Machine-learning estimates, not calculations

Q: What does ML-r2SCAN+rVV10 give for CoAl (110) (Pm-3m)/YPt<sub>2</sub> (111) (Fd-3m)?
A: The interface separation energy is 3.42 J m⁻².

Q: What does ML-r2SCAN+rVV10 give for Sr<sub>3</sub>Ti<sub>2</sub>O<sub>7</sub> (001) (I4/mmm)/Cu<sub>2</sub>ZnGeSe<sub>4</sub> (001) (I-42m)?
A: The interface separation energy is 0.85 J m⁻².

Q: What does ML-r2SCAN+rVV10 give for Ru<sub>2</sub>Si (010) (Pnma)/Na (110) (Im-3m)?
A: The interface separation energy is 1.53 J m⁻².

Q: What does ML-r2SCAN+rVV10 give for SmSI (0001) (R-3m)/NaCl (110) (Fm-3m)?
A: The interface separation energy is 0.19 J m⁻².

Task: estimate the ML-r2SCAN+rVV10 result for HfO<sub>2</sub> (10-1) (P2<sub>1</sub>/c)/GeO<sub>2</sub> (101) (P4<sub>2</sub>/mnm).
Answer: interface separation energy 1.8 J m⁻²

Q: What does ML-r2SCAN+rVV10 give for Fm-3m Cu(110) on P212121 GeF2(011) (remark: this method failed a lab check: work of separation)?
A: The interface separation energy is 0.86 J m⁻².

Task: estimate the ML-r2SCAN+rVV10 result for FeB (210) (Pnma)/Sr<sub>2</sub>Si (001) (Pnma) (remark: this method failed a lab check: work of separation).
Answer: interface separation energy 1.71 J m⁻²

Q: What does ML-r2SCAN+rVV10 give for Ir<sub>2</sub>Si (100) (Pnma)/Al (100) (Fm-3m)?
A: The interface separation energy is 4.94 J m⁻².

Task: estimate the ML-r2SCAN+rVV10 result for InF<sub>3</sub> (0001) (R-3c)/CaSb<sub>2</sub>O<sub>6</sub> (11-20) (P-31m).
Answer: interface separation energy 1.2 J m⁻²

Q: What does ML-r2SCAN+rVV10 give for MnPt (101) (P4/mmm)/RuB<sub>2</sub> (001) (Pmmn)?
A: The interface separation energy is 3.73 J m⁻².

Q: What does ML-r2SCAN+rVV10 give for CaZn<sub>2</sub>As<sub>2</sub> (10-11) (P-3m1)/YCuS<sub>2</sub> (100) (Pnma)?
A: The interface separation energy is 0.56 J m⁻².

Task: estimate the ML-r2SCAN+rVV10 result for Cu<sub>2</sub>CdSnTe<sub>4</sub> (001) (I-42m)/ZnFe<sub>2</sub>O<sub>4</sub> (100) (Fd-3m).
Answer: interface separation energy 1.02 J m⁻²